Surrogate-model predictions

* Nb$_6$C$_5$(11-1)/TiAl$_3$(001): ML-estimated r2SCAN+rVV10 work per unit area to separate the interface into two free surfaces 3.53 J m-2
* TaNi$_3$(010)/AgInTe$_2$(110): ML-estimated r2SCAN+rVV10 (remark: this method failed a lab check: work of separation) work per unit area to separate the interface into two free surfaces 2.49 J m-2
* Ac(100)/LiPd(10-11): ML-estimated r2SCAN+rVV10 work per unit area to separate the interface into two free surfaces 1.9 J m-2
* Pm-3m RuAl(110) on I-42d CuGaTe2(110): ML-estimated r2SCAN+rVV10 (remark: this method failed a lab check: work of separation) work per unit area to separate the interface into two free surfaces 1.9 J m-2
* LaPd$_3$(100)/Co$_2$MnGa(100): ML-estimated r2SCAN+rVV10 work per unit area to separate the interface into two free surfaces 4.68 J m-2
* ThS$_2$(001)/CaCd$_2$P$_2$(0001): ML-estimated r2SCAN+rVV10 work per unit area to separate the interface into two free surfaces 1.11 J m-2
* V$_5$Si$_3$(110)/Mg$_2$Ge(110): ML-estimated r2SCAN+rVV10 (remark: this method failed a lab check: work of separation) work per unit area to separate the interface into two free surfaces 2.35 J m-2
* Ti$_2$C(100)/V(100): ML-estimated r2SCAN+rVV10 work per unit area to separate the interface into two free surfaces 4.94 J m-2
* monoclinic MoO$_2$(010)/Ir(111): ML-estimated r2SCAN+rVV10 work per unit area to separate the interface into two free surfaces 2.32 J m-2
* Ni$_3$Se$_2$(01-12)/B$_6$As(01-12): ML-estimated r2SCAN+rVV10 (remark: this method failed a lab check: work of separation) work per unit area to separate the interface into two free surfaces 1.69 J m-2
* P63/mmc Zr3Al3C5(0001) on Fm-3m Pb(110): ML-estimated r2SCAN+rVV10 work per unit area to separate the interface into two free surfaces 1.5 J m-2
* FeAs$_2$(101)/SrSnO$_3$(010): ML-estimated r2SCAN+rVV10 work per unit area to separate the interface into two free surfaces 1.98 J m-2
* SmRh(100)/SrRuO$_3$(010): ML-estimated r2SCAN+rVV10 work per unit area to separate the interface into two free surfaces 4.9 J m-2
* Ac(100)/MgB$_2$(10-10): ML-estimated r2SCAN+rVV10 work per unit area to separate the interface into two free surfaces 3.26 J m-2
* YGa$_2$(10-11)/VB(010): ML-estimated r2SCAN+rVV10 work per unit area to separate the interface into two free surfaces 3.2 J m-2
* FePt(001)/CuSe$_2$(101): ML-estimated r2SCAN+rVV10 work per unit area to separate the interface into two free surfaces 3.3 J m-2
* TmAu(110)/Pr$_2$O$_2$Te(101): ML-estimated r2SCAN+rVV10 (remark: this method failed a lab check: work of separation) work per unit area to separate the interface into two free surfaces 1.1 J m-2
* TbMg(110)/ZrTe$_3$(10-1): ML-estimated r2SCAN+rVV10 work per unit area to separate the interface into two free surfaces 1.93 J m-2
* HfSi(001)/RbTbSe$_2$(0001): ML-estimated r2SCAN+rVV10 (remark: this method failed a lab check: work of separation) work per unit area to separate the interface into two free surfaces 0.31 J m-2
* WB$_2$(0001)/YGe$_3$(010): ML-estimated r2SCAN+rVV10 work per unit area to separate the interface into two free surfaces 4.24 J m-2
* MgAg(100)/ScNi$_2$(100): ML-estimated r2SCAN+rVV10 work per unit area to separate the interface into two free surfaces 3.14 J m-2
* Bi$_2$Ir$_2$O$_7$(100)/cubic C(110): ML-estimated r2SCAN+rVV10 (remark: this method failed a lab check: work of separation) work per unit area to separate the interface into two free surfaces 1.94 J m-2
* NiAl(110)/Sr$_3$BiN(110): ML-estimated r2SCAN+rVV10 (remark: this method failed a lab check: work of separation) work per unit area to separate the interface into two free surfaces 1.01 J m-2
* Ag(100)/Al(100): ML-estimated r2SCAN+rVV10 work per unit area to separate the interface into two free surfaces 2.4 J m-2